Calculated results with some random noise added

* ferroelectric orthorhombic hafnium oxide, complex of an Y dopant on a Hf site and an Y dopant on a Hf site: approximate HSE06 hybrid DFT transition level (2-/0) above Ev 1.16 eV
* HZO (HfZrO4) [Pc, monoclinic], complex of a Sc dopant on a Hf site and a La dopant on a Hf site, alloy with ordered site occupancy: approximate HSE06 hybrid DFT (remark: the host may rearrange around La_Hf–Sc_Hf(0)) transition level (2-/0) above Ev 0.91 eV
* gallium nitride (GaN), complex of the Li interstitial and a C dopant on a N site: approximate HSE06 hybrid DFT donor level (0/1+) above Ev 0.73 eV